Estimates for ideal, clean interfaces

With surrogate r2SCAN+rVV10, we obtain for Pm(0001) (P63/mmc) covered by TiTe2(0001) (P-3m1) a work of separation of 2.22 J/m².

With surrogate r2SCAN+rVV10, we obtain for Pmc21 ScAlN2(010) [wurtzite (10-10)] on Fm-3m Mg2Sn(110) a work of separation of 2.06 J/m².

Calculations on LaFeO3(110) (Pnma) covered by PbO(100) (Pbcm) with surrogate r2SCAN+rVV10 yield a work of separation of 0.59 J/m².

With surrogate r2SCAN+rVV10, we obtain for the Os(0001)–calcium hexaboride-type YB6(111) interface (remark: this method has passed no lab check, and failed one on pairs that react) a work of separation of 3.5 J/m².

Calculations on W5Si3(110) (I4/mcm) covered by Cu2GeTe3(121) (Imm2) with surrogate r2SCAN+rVV10 yield a work of separation of 2.45 J/m².

Calculations on HfO2(010) (Pbca) covered by Th(100) (Fm-3m) with surrogate r2SCAN+rVV10 (remark: this method failed a lab check: work of separation) yield a work of separation of 2.59 J/m².

With surrogate r2SCAN+rVV10, we obtain for Mg2Sn(111) (Fm-3m) covered by MgGeP2(001) (I-42d) a work of separation of 1.18 J/m².

Calculations on BN(0001) (P63/mmc) covered by Ti2O3(0001) (R-3c) with surrogate r2SCAN+rVV10 (remark: this method failed a lab check: work of separation) yield a work of separation of 0.54 J/m².

With surrogate r2SCAN+rVV10, we obtain for TbAs(100) (Fm-3m) covered by HfSi2(010) (Cmcm) a work of separation of 1.94 J/m².

With surrogate r2SCAN+rVV10, we obtain for Ir3Ge7(100) (Im-3m) covered by TiIr3(100) (Pm-3m) a work of separation of 4.11 J/m².

Calculations on Zr2Se(010) (Pnnm) covered by CoSi2(111) (Fm-3m) with surrogate r2SCAN+rVV10 yield a work of separation of 3.39 J/m².

Calculations on Cmc21 Ge2ON2(110) on C2/c SnNb2O6(100) with surrogate r2SCAN+rVV10 yield a work of separation of 1.29 J/m².

With surrogate r2SCAN+rVV10, we obtain for Sm2O2S(01-11) (P-3m1) covered by WC(11-20) (P-6m2) (remark: this method failed a lab check: work of separation) a work of separation of 1.73 J/m².

With surrogate r2SCAN+rVV10, we obtain for MoP(0001) (P-6m2) covered by Pt3Si(10-1) (C2/m) a work of separation of 4.4 J/m².

With surrogate r2SCAN+rVV10, we obtain for I-43d Th3P4(110) on Fm-3m Mg2Si(110) a work of separation of 1.51 J/m².

With surrogate r2SCAN+rVV10, we obtain for ZrB12(100) (Fm-3m) covered by WSi2(001) (I4/mmm) a work of separation of 3.26 J/m².

With surrogate r2SCAN+rVV10, we obtain for Ag(111) (Fm-3m) covered by Ti5Al2C3(0001) (R-3m) a work of separation of 3.26 J/m².

With surrogate r2SCAN+rVV10, we obtain for ZnSe(111)B (F-43m) covered by NiTe2(0001) (P-3m1) (remark: this method failed a lab check: work of separation) a work of separation of 0.49 J/m².

With surrogate r2SCAN+rVV10, we obtain for Y2BiO2(101) (I4/mmm) covered by V3B4(001) (Immm) a work of separation of 2.11 J/m².

With surrogate r2SCAN+rVV10, we obtain for CuZn(110) on HfGeO4(112) (scheelite structure) (remark: this method failed a lab check: a work of adhesion's change between two substrates) a work of separation of 1.54 J/m².

With surrogate r2SCAN+rVV10, we obtain for Mo(111) (Im-3m) covered by Mo2N(100) (I41/amd) a work of separation of 4.05 J/m².

Calculations on Y2BiO2(101) (I4/mmm) covered by PrH2(110) (Fm-3m) with surrogate r2SCAN+rVV10 yield a work of separation of 1.18 J/m².

Calculations on ZrNi3(0001) (P63/mmc) covered by YPt2(111) (Fd-3m) with surrogate r2SCAN+rVV10 yield a work of separation of 3.93 J/m².

Calculations on ZrO2(101) (P42/nmc) covered by Sn(110) (I41/amd) with surrogate r2SCAN+rVV10 (remark: this method failed a lab check: work of separation) yield a work of separation of 0.55 J/m².

With surrogate r2SCAN+rVV10, we obtain for I-42d CdGeAs2(100) on I-42d AgInSe2(103) a work of separation of 0.79 J/m².

With surrogate r2SCAN+rVV10, we obtain for I4/mcm Mo2B(101) on P63/mmc Ta2GaC(0001) a work of separation of 5.48 J/m².

With surrogate r2SCAN+rVV10, we obtain for the CuZn(110)–scheelite-type LiYF4(101) interface (remark: this method failed a lab check: a work of adhesion's change between two substrates) a work of separation of 0.38 J/m².

Calculations on Cr2AlC(0001) (P63/mmc) covered by Zr(0001) (P63/mmc) with surrogate r2SCAN+rVV10 yield a work of separation of 4.58 J/m².

With surrogate r2SCAN+rVV10, we obtain for the Li(110)–ζ-Fe2N-type Mo2C(110) interface (remark: this method has passed no lab check, and failed one on pairs that react) a work of separation of 2.45 J/m².

Calculations on C2/m Ni3Sn4(001) on R32 Ni3Se2(10-11) with surrogate r2SCAN+rVV10 yield a work of separation of 1.29 J/m².

Calculations on LiF(100) (Fm-3m) covered by LiZn(100) (Fd-3m) with surrogate r2SCAN+rVV10 (remark: this method failed a lab check: work of separation) yield a work of separation of 0.41 J/m².

With surrogate r2SCAN+rVV10, we obtain for Pm-3m YB6(111) on R-3c IrF3(0001) (remark: this method failed a lab check: work of separation) a work of separation of 3.02 J/m².